Compound	Method	Remark	Density [g/cm³]
amorphous Al79La14Si7 oxide	ML-r²SCAN+rVV10	a learned potential made the glass	3.69
amorphous Co77Zr16Si7	ML-r2SCAN	a learned potential made the glass	8.12
amorphous lanthanum barium hafnium oxide (Ba/(La+Ba+Hf) = 0.18, Hf/(La+Ba+Hf) = 0.1)	ML-r²SCAN+rVV10	a learned potential made the glass	6.30
amorphous zirconium aluminum titanium oxide (Al/(Zr+Al+Ti) = 0.33, Ti/(Zr+Al+Ti) = 0.3)	ML-r²SCAN+rVV10	a learned potential made the glass	4.36